Calculated results with some random noise added

approximate HSE06 run on 4H-SiC, complex of an extra, interstitial N atom and interstitial O (remark: N_i–O_i can rearrange into a lower defect; N_i can rearrange into a lower defect) finished: energy lowering upon pairing, N_i(+1) + O_i(+1) → N_i–O_i(+2) = 2.34 eV
approximate HSE06 run on monoclinic ZrO2, complex of a Ga_Zr substitution and substitutional Sr on the Zr sublattice (remark: the host may rearrange around Ga_Zr–Sr_Zr(-1); the host may rearrange around Sr_Zr(0)) finished: charge-conserving binding energy for Ga_Zr(-1) + Sr_Zr(0) → Ga_Zr–Sr_Zr(-1) = 1.5 eV
approximate HSE06 run on β-Ga2O3, one Fe atom in place of a host Ga atom with S substituting for O as its nearest neighbour finished: complex binding energy for total charge +2 = 0.37 eV
approximate r2SCAN run on MgO (Fm-3m), interstitially diffusing As carrying total charge -1, rock-salt finished: migration barrier (in all three dimensions) = 1.16 eV
approximate HSE06 run on ferroelectric orthorhombic HfO2, vacancy on the O site finished: 0/-1 thermodynamic level (from VBM) = 5.26 eV
approximate DFT-HSE06 run on c-Si, complex of vanadium at an interstitial site and gold at a substitutional site finished: E_bind for Au_Si (q = -1) + vanadium_i (q = 0) → (Au_Si–vanadium_i) (q = -1) (> 0 is attractive) = 1.74 eV
approximate HSE06 run on α-quartz SiO2 (P3221), nearest-neighbor pair of a Cu interstitial and a B_Si substitution finished: thermodynamic +1/0 level above the valence band = 2.63 eV
approximate HSE06 run on α-Al2O3, Hf on Al's site next to interstitial O finished: +2/+1 charge-state transition energy above the VBM = 0.64 eV
approximate HSE06 run on β-Si3N4, single Si atom replacing N immediately neighbouring P substituting for Si (remark: P_Si–Si_N(-2) can rearrange into a lower defect; some electrons of P_Si–Si_N(-3) may be the host's own; P_Si–Si_N can rearrange into a lower defect) finished: -2/-3 thermodynamic level (from VBM) = 5.38 eV